Approximate values: calculated results with some random noise added.

Checked the approximate HSE06 (VASP, unrelaxed, spin: True) E_seg relative to the bulk for P substituting for Ge in the amorphous Ti0.50(Si,Ge)0.50 contact film on Si0.5Ge0.5 (site 6 with 5 Ti, 1 Ge and 1 Si neighbors, wide sample 4) and got -1.11 eV.
[approximate HSE06 with spin–orbit coupling] The E_seg relative to the bulk for S for Si in plane 1 (site 1, with 2 Ti and 5 Si as neighbours) at a contact of amorphous Ti0.62Si0.38 on Si, sample 2 is about -1.2 eV.
Property: E_seg relative to the bulk; system: sample 2 of Si0.5Ge0.5 contacted by amorphous Ti0.50(Si,Ge)0.50 with the Si atom at site 1 of plane 4 (adjacent to 1 Ge and 3 Si) replaced by Sb; approximate r2SCAN (VASP, relaxed, spin orbit: False) value: -0.4 eV.
For substitutional Al on Si site 7 (5 Ti, 2 Ge and 1 Si neighbors) in the amorphous Ti0.50(Si,Ge)0.50 contact layer on Si0.5Ge0.5 (sample 3), approximate r2SCAN (Ansatz, unrelaxed, k points: 4) gives the E_seg relative to the bulk as -0.24 eV.
The value we adopt for the approximate HSE06 with spin–orbit coupling E_seg relative to the bulk of S for Ge in the film (site 10, with 8 Ti and 1 Si as neighbours) at a contact of amorphous Ti0.62(Si,Ge)0.38 on Si0.5Ge0.5, sample 1 is -3.5 eV.
